Machine-learning estimates, not calculations

| Compound | Space group | System | Functional | Binding energy of the complex for Li_Hf^× + Sr_Hf^× → (Li_Hf-Sr_Hf)^× (positive = bound) [eV] |
|---|---|---|---|---|
| monoclinic HfO2 | P21/c | Li on Hf's site next to Sr on Hf's site | surrogate HSE06 | 1.71 |